Predictions of a model fitted to DFT for real and hypothetical materials (not first-principles results):

compound	theory	remark	energy of formation [eV/atom]
amorphous GeO2-La2O3-B2O3 (molar ratio 64.9:17.6:17.6)	ML-r²SCAN+rVV10	a learned potential made the glass	-2.47
amorphous TiO2-HfO2-WO3-Ta2O5 (molar ratio 58.9:22.1:13.7:5.3)	ML-r²SCAN+rVV10	a learned potential made the glass	-3.18
amorphous HfO2-SiO2-Al2O3 (molar ratio 89.2:8.2:2.6)	ML-r²SCAN+rVV10	a learned potential made the glass	-3.65
amorphous SrO-Sc2O3-La2O3 (molar ratio 82.4:12.4:5.3)	ML-r²SCAN+rVV10	a learned potential made the glass	-3.21
amorphous Te73Se16Sb11	ML-r²SCAN+rVV10	a learned potential made the glass	0.07
amorphous Cu59Zr25Hf16	ML-DFT (r2SCAN)	a learned potential made the glass	-0.07
amorphous C0.68H0.32 (mass density 2.476 g cm⁻³)	ML-r²SCAN+rVV10	a learned potential made the glass	0.32
amorphous Ti86P14 oxide	ML-r²SCAN+rVV10	a learned potential made the glass	-3.16
amorphous Te74S18Si8	ML-r²SCAN+rVV10	a learned potential made the glass	0.02
amorphous ZnO-Nb2O5-SnO2 (molar ratio 41.2:21.2:37.6)	ML-r²SCAN+rVV10	a learned potential made the glass	-2.19
amorphous Sn68As32 oxide	ML-r²SCAN+rVV10	a learned potential made the glass	-1.67
amorphous B59N31C10 at 2.961 g/cm³	ML-r²SCAN+rVV10	a learned potential made the glass	-0.40
amorphous SiO2-P2O5-ZrO2 (molar ratio 75.6:11.1:13.3)	ML-r²SCAN+rVV10	a learned potential made the glass	-2.90
amorphous ZrO2-TiO2-La2O3 (molar ratio 57.9:32.8:9.3)	ML-r²SCAN+rVV10	a learned potential made the glass	-3.61
amorphous Te54Nb46	ML-r²SCAN+rVV10	a learned potential made the glass	-0.24
amorphous Zn91In9 oxide	ML-r²SCAN+rVV10	a learned potential made the glass	-1.54
amorphous Hf76Al18Ta6 oxide	ML-r²SCAN+rVV10	a learned potential made the glass	-3.61
amorphous SiO2-TiO2-P2O5-Nb2O5 (molar ratio 68.8:23.7:4.8:2.7)	ML-r²SCAN+rVV10	a learned potential made the glass	-2.97
amorphous Zr53Fe36B11	ML-DFT (r2SCAN)	a learned potential made the glass	0.00
amorphous Al2O3-Y2O3-SiO2 (molar ratio 59.6:23.9:16.5)	ML-r²SCAN+rVV10	a learned potential made the glass	-3.38
amorphous S40Se30Te16Ta14	ML-r²SCAN+rVV10	a learned potential made the glass	-0.27
amorphous Fe84B9Si7	ML-DFT (r2SCAN)	a learned potential made the glass	0.03
amorphous Mg93Al7 oxynitride with 19% N	ML-r²SCAN+rVV10	a learned potential made the glass	-2.38
amorphous C92Al3N5 at 3.268 g/cm³	ML-r²SCAN+rVV10	a learned potential made the glass	0.55
amorphous Ge32Y29Ta23Si16 oxide	ML-r²SCAN+rVV10	a learned potential made the glass	-2.85
amorphous Sb76Zr24 oxide	ML-r²SCAN+rVV10	a learned potential made the glass	-1.94
amorphous Bi2O3-Lu2O3-La2O3 (31 mol% Lu2O3 and 17 mol% La2O3, balance Bi2O3)	ML-r²SCAN+rVV10	a learned potential made the glass	-2.43
amorphous Zr70Mo19Ni11	ML-DFT (r2SCAN)	a learned potential made the glass	0.05
amorphous Al2O3-B2O3-SiO2 (molar ratio 46.6:25.9:27.6)	ML-r²SCAN+rVV10	a learned potential made the glass	-2.95
amorphous As43Te27Se30	ML-r²SCAN+rVV10	a learned potential made the glass	0.05
amorphous In2O3-SnO2-Ga2O3 (33.3 mol% In2O3 and 14.8 mol% Ga2O3, balance SnO2)	ML-r²SCAN+rVV10	a learned potential made the glass	-1.81
amorphous Hf42Fe41Si12Nb5 oxide	ML-r²SCAN+rVV10	a learned potential made the glass	-3.02